Estimates from a network trained on simulations for known or invented materials (not calculations):

## tetragonal Ir3AgTi4 (#139)
ML-r2SCAN results
atomisation energy per atom: 6.1 eV atom⁻¹

## Sc4GaGeC2 (P-6m2)
ML-r2SCAN results
atomisation energy per atom: 5.5 eV atom⁻¹

## monoclinic Sb2Ru2V (#15)
ML-r2SCAN results
atomisation energy per atom: 4.7 eV atom⁻¹

## cubic AgRhFeV (#216)
ML-r2SCAN results
atomisation energy per atom: 4.4 eV atom⁻¹